ordered Ti3Ga0.5Al0.5 [P4/mmm]
functional: ML-DFT (r2SCAN)
ε2 at 1.5 eV excluding the intraband (Drude) term: 28.7